These calculated values have been blurred a little, so none is exact.

The pairing energy for (O_S-Re_W) (q = 0) formed from O_S (q = 0) + Re_W (q = 0) (energy cost of separating the pair) obtained with approximate HSE06 for O on S's site next to Re on W's site in 2H-WS2 (P63/mmc) (remark: the donor level of Re_W is probably too deep) is about -0.02 eV.
The pairing energy for (B_Si-S_C) (q = +1) formed from B_Si (q = -1) + S_C (q = +2) (energy cost of separating the pair) that approximate r²SCAN assigns to B on Si's site next to S on C's site in 4H-SiC (P63mc) is about 2.0 eV.
We consider Cu on Ga's site next to O on As's site in zinc-blende GaAs (F-43m), for which the approximate r²SCAN pairing energy for (Cu_Ga-O_As) (q = 0) formed from Cu_Ga (q = -1) + O_As (q = +1) (energy cost of separating the pair) is about 0.96 eV.
When a complex of Zr-site Al and O-site F in monoclinic ZrO2 (P2_1/c, monoclinic) is treated with approximate PBE0, the pairing energy for (Al_Zr-F_O) (q = +1) formed from Al_Zr (q = 0) + F_O (q = +1) (energy cost of separating the pair) is about 0.35 eV.
Result for a complex of O-site N and Zr-site Sc in baddeleyite (ZrO2), approximate PBE0 level, pairing energy for (N_O-Sc_Zr) (q = -2) formed from N_O (q = -1) + Sc_Zr (q = -1) (energy cost of separating the pair): -0.42 eV.
The approximate r²SCAN data give the pairing energy for (Mg_B-N_B) (q = 0) formed from Mg_B (q = -1) + N_B (q = +1) (energy cost of separating the pair) for Mg on B's site next to N on B's site in h-BN (P63/mmc) as 2.1 eV.
Approximate r²SCAN puts the pairing energy for (N_O-Cu_i) (q = +1) formed from N_O (q = 0) + Cu_i (q = +1) (energy cost of separating the pair) for N on O's site next to interstitial Cu in α-quartz SiO2 (P3221) at about 1.7 eV.
The pairing energy for (Li_Zn-Sn_Zn) (q = +1) formed from Li_Zn (q = -1) + Sn_Zn (q = +2) (energy cost of separating the pair) obtained with approximate HSE06 for a complex of Zn-site Li and Zn-site Sn in B4 ZnO (remark: Li_Zn probably holds its hole too weakly here) is about 1.6 eV.
For a complex of Al-site Hf and Al-site Li in wurtzite AlN, the pairing energy for Fermi energy at the valence band edge (energy cost of separating the pair) expected from approximate HSE06 is -0.31 eV.
System: a complex of Hf-site Mg and Hf-site W in HfZrO4 (Pc, monoclinic, atomically ordered alloy); functional: approximate PBE0; pairing energy for (Mg_Hf-W_Hf) (q = 0) formed from Mg_Hf (q = -2) + W_Hf (q = +2) (energy cost of separating the pair): 0.75 eV.
For a system consisting of Fe on Ga's site next to interstitial N in wurtzite GaN (P63mc), the approximate r²SCAN pairing energy for (Fe_Ga-N_i) (q = -1) formed from Fe_Ga (q = 0) + N_i (q = -1) (energy cost of separating the pair) is about 0.9 eV.
The approximate r²SCAN functional places the pairing energy for (In_Ge-F_i) (q = 0) formed from In_Ge (q = -1) + F_i (q = +1) (energy cost of separating the pair) for a complex of In on a lattice site and the F interstitial in diamond-cubic Ge (Fd-3m, cubic) at about 0.6 eV.
The value we adopt for the approximate PBE0 pairing energy for (Si_Hf-H_i) (q = +2) formed from Si_Hf (q = +1) + H_i (q = +1) (energy cost of separating the pair) of a complex of antisite Si on the Hf sublattice and the H interstitial in hafnon (HfSiO4) is 0.53 eV.
Checked the approximate r²SCAN pairing energy for (N_O-H_i) (q = 0) formed from N_O (q = -1) + H_i (q = +1) (energy cost of separating the pair) for N on O's site next to interstitial H in rhombohedral LaAlO3 (R-3c) and got 1.58 eV.
Note that the approximate r²SCAN pairing energy for (H_i-H_i) (q = 0) formed from H_i (q = -1) + H_i (q = +1) (energy cost of separating the pair) for a complex of the H interstitial and the H interstitial in zircon-type HfSiO4 is 2.05 eV.
